Estimated by a model fitted to DFT

ZnO, Ge_Zn with a neighbouring V_Zn [0], wurtzite by surrogate r2SCAN → long-range migration barrier 1.74 eV